{"formula": "Al7CrO12", "sg": "R-3", "case": "(11-20) slab", "xc": "ML-r2SCAN meta-GGA", "E_surf [J/m^2]": 2.11}
{"formula": "Hg3AsSe4Br bilayer", "xc": "ML-r2SCAN+rVV10", "remark": "this method failed a lab check", "work of separation W_sep [J/m^2]": 0.335}
{"formula": "BaNb2O3(AsO4)2", "sg": "R-3c", "case": "(01-114) slab, from the bulk band edges", "xc": "ML-HSE06 hybrid DFT", "ionisation energy [eV]": 9.20}
{"formula": "actinium(III) chloride", "sg": "P63/m", "case": "sulfur atom occupying a chlorine lattice site, optimal growth conditions for forming the defect", "xc": "ML-r2SCAN+rVV10 with HSE06 band edges", "remark": "further charges may be stable", "E_form (EF at midgap) [eV]": 0.78}